Fe3Mo5Ta12Zr8 (space group R-3m) by ML-r2SCAN -> phonon-limited resistivity at 300 K 70 μΩ cm
LaMg4Mo2NPt5 (space group P-3m1) by ML-r2SCAN -> phonon-limited resistivity at 300 K 38.8 μΩ cm
GeNbTc2 (space group Fm-3m) by ML-PBEsol -> phonon-limited resistivity at 300 K 21.4 μΩ cm
AcBi2CaIn2 (space group P-62m) by ML-r2SCAN -> phonon-limited resistivity at 300 K 93 μΩ cm
AsGaNiTa5 (space group P3) by ML-PBEsol + spin-orbit coupling -> phonon-limited resistivity at 300 K 108 μΩ cm
Zr20H6Pb4C15 (space group Pnnm) by ML-r2SCAN -> phonon-limited resistivity at 300 K 36.9 μΩ cm
CaNb4O6 (space group P4/mmm) by ML-r2SCAN -> phonon-limited resistivity at 300 K 48 μΩ cm
BaPa2Se5 (space group I4/mcm) by ML-PBEsol -> phonon-limited resistivity at 300 K 179 μΩ cm
BaLa3SbTe3 (space group R3m) by ML-r2SCAN -> phonon-limited resistivity at 300 K 38.2 μΩ cm
Pd2Sn2Y (space group Amm2) by ML-r2SCAN -> phonon-limited resistivity at 300 K 27.0 μΩ cm
Ge2Th (space group C2/c) by ML-r2SCAN -> phonon-limited resistivity at 300 K 38.7 μΩ cm
Al3Dy2Si2 (space group C2/m) by ML-r2SCAN -> phonon-limited resistivity at 300 K 15.5 μΩ cm
C4CoTi2Zr2 (space group I4/m) by ML-PBEsol -> phonon-limited resistivity at 300 K 42.4 μΩ cm
Ta3Cu (space group R-3m) by ML-PBEsol + spin-orbit coupling -> phonon-limited resistivity at 300 K 39.3 μΩ cm
CoNi2Ta (space group Cmcm) by ML-r2SCAN -> phonon-limited resistivity at 300 K 29.7 μΩ cm
TaVSbTe6 (space group P1) by ML-r2SCAN -> phonon-limited resistivity at 300 K 179 μΩ cm